Machine-learning estimates for possibly hypothetical materials

[ML-r2SCAN] HfTa2W4 in C2/m: mean interband ε2 from 800 to 2500 nm = 41.2
[ML-r2SCAN] YCoLaGa in I-4m2, No. 119: daylight through a 10 nm film = 21.5 %
[ML-HSE06 with spin–orbit coupling] In0.3125Ga0.6875As0.0625Sb0.9375/In0.75Ga0.25As on InP(110): estimated first layer's gap = 0.306 eV
[ML-r2SCAN] Zn3TeS2 in Cc, No. 9: largest longitudinal g = 6 mV m/N
[ML-r²SCAN+U] K2Mo(PO4)2 in P-3, No. 147: electron mass (in the ab plane) = 6.2 m_e
[ML-r²SCAN+rVV10] Ba2MgScAl2 in P1, No. 1: states at Fermi level = 0.63 per eV per atom
[ML-r2SCAN] Sr2O(MoO4) in Ibam, No. 72: cohesive energy = 5.68 eV/atom
[ML-r2SCAN] Th3Ti7Si3Pt18 in P4/mmm, No. 123: interband ε2 (1.5 eV) = 28.8
[ML-r2SCAN] MoRhNi2 in I4/mmm: size of the spin polarisation at Fermi level = 4.9 %
[ML-r²SCAN+U] SrFe(VO4)2 in P-1, No. 2: density = 3.91 g/cm³
[ML-r²SCAN+rVV10 with HSE06 band edges] LaZn (111) deposited on CaPdF6 (01-12) (remark: this method failed a lab check): hole barrier = 3.59 eV
[ML-r²SCAN+U] Ac3UO7 in P2_12_12_1, No. 19, evaluated at temperature T = 300 K: four phonon percent of heat carrying phonons scattering = 8.5